Formula, Space group, Case, Method, Remark, Result
K3LiZnAuCl9, "P1, triclinic", -, ML-r2SCAN+rVV10, -, me* 3.5 m₀
Ag2MgSiS4, "P21/c, monoclinic", -, ML-r2SCAN+rVV10, -, static dielectric constant κ 8.0
Na2Au2SeS, Amm2, -, ML-r2SCAN, -, formation energy per atom -0.73 eV/atom
amorphous AlTaNbOx (Al:Ta:Nb = 49:30:21), -, -, ML-r2SCAN with HSE06's shift, a learned potential made the glass; this method failed a lab check, predicted optical band gap Eg from the Tauc plot 4.49 eV
Y0.5Bi0.5Al0.25In0.75O3/K0.5Ag0.5Ta0.25Sb0.75O3 heterojunction grown on NdGaO3(001), -, -, an ML model of a dielectric-dependent hybrid+SOC, this method failed a lab check, hole barrier from the first layer into the second layer 0.97 eV
amorphous hafnium titanium silicon oxide (Hf0.92Ti0.06Si0.02O2), -, -, ML-r2SCAN with HSE06's shift, a learned potential made the glass; this method failed a lab check, predicted optical band gap Eg from the Tauc plot 4.58 eV
Ca3PbI4Cl3F, "P3m1, trigonal", -, ML-optB86b-vdW, -, formation energy per atom -2.04 eV/atom
AgAsS, "Pnma, orthorhombic", temp. 300 K, ML-r2SCAN, -, kL (no isotope scattering) 1.02 W/m-K
La2NiPdP2, P-6m2, -, ML-r2SCAN, -, modulus of elasticity in shear 48.2 GPa
Y2Zr2O5Se2, "I4/mmm, tetragonal", -, ML-r2SCAN, -, bulk modulus 117 GPa
Sr2ZnSeO6, "P63/mmc, hexagonal", Br-on-Se substitution (Br_Se), ML-HSE06, further charges may be stable, acceptor level (-/0) above Ev 2.09 eV
SrY2PdO6 (strontium yttrium palladium oxide), "P21/c, monoclinic", -, ML-r2SCAN+rVV10, -, bulk modulus 142 GPa
SrZnCoC4S2N6, C2/m, -, ML-HSE06, -, predicted energy band gap 3.38 eV
YOF(0001) (R-3m) on a TiSi(210) (Pnma) substrate, -, -, ML-r2SCAN+rVV10, this method failed a lab check, ideal work of separation (W_sep) 0.68 J m⁻²
Fm-3m NaCl(100) on P4/nmm CaHBr(001), -, -, ML-r2SCAN+rVV10 with HSE06 band edges, -, hole barrier from the film into the substrate -0.49 eV
AlSc4N3 (aluminum scandium nitride), "R3m, rhombohedral", -, ML-r2SCAN, -, intrinsic resistivity at 300 K 28.3 μΩ·cm
In0.1875Ga0.8125As0.6875P0.3125/AlSb0.0625As0.9375 heterojunction grown on GaAs(001), -, -, ML-HSE06+SOC, this method failed a lab check, hole barrier from the first layer into the second layer 0.30 eV
Ca-Sc-In-Sn compound Ca3Sc2InSn2, "Cmcm, orthorhombic", -, ML-r2SCAN, -, predicted energy band gap 0.00 eV
SmNi2In, Pmma, (011) surface, ML-r2SCAN, -, work function Φ 3.53 eV
Nb (niobium metal), -, Au as a dilute alloying solute, ML-r2SCAN, -, solution enthalpy referenced to the pure solute element -0.66 eV
MgInAlO4 (magnesium indium aluminum oxide), "Cmcm, orthorhombic", "Al_Mg + Mg_Al antisite pair, charge: 0", ML-r2SCAN, -, energy required to interchange two atoms on nearby lattice sites 0.99 eV
CoCuGe (cobalt copper germanide), "I4/mmm, tetragonal", -, ML-PBEsol, -, formation energy per atom -0.11 eV/atom
ScGa5(BO3)6, "P-3, trigonal", -, ML-r2SCAN, -, electronic contribution to the dielectric constant from r2SCAN 3.45
KF(100) (Fm-3m) on a BaSnO3(110) (Pm-3m) substrate, -, -, ML-r2SCAN+rVV10, this method failed a lab check, ideal work of separation (W_sep) 0.53 J m⁻²
Imm2 SrSi6N8(010) on Aea2 Si2CN4(100), -, -, ML-r2SCAN+rVV10 with HSE06 band edges, -, hole barrier from the film into the substrate 0.75 eV
GdInO3(10-10) (P63cm) contacted by LaPt2(111) (Fd-3m), -, -, ML-r2SCAN+rVV10 with HSE06 band edges, this method failed a lab check; 4f levels left out, Schottky barrier to the conduction band 0.14 eV
TbBi2O4Cl, P4/mmm, -, ML-r2SCAN, -, hole eff. mass 1.08 m₀
amorphous Ti51Si43Al6 oxynitride with 11% N, -, -, ML-r2SCAN+rVV10, a learned potential made the glass, ΔEf -2.90 eV/atom
LiCdAl2As3 (lithium cadmium aluminum arsenide), "Ama2, orthorhombic", (120) facet, ML-r2SCAN, -, surface energy 0.59 J m⁻²
Na8Ge3Ir2O13, "R3, rhombohedral", -, ML-r2SCAN, -, electronic contribution to the dielectric constant from r2SCAN 3.51
SiO2(01-11) (P3221)/MgAl2O4(110) (Fd-3m) heterojunction, -, -, ML-r2SCAN+rVV10 with HSE06 band edges, -, hole barrier from the film into the substrate -0.93 eV
monolayer WSi2N4 on Sn(101), -, -, ML-r2SCAN+rVV10 with HSE06 band edges, this method failed a lab check, Schottky barrier to the conduction band 1.09 eV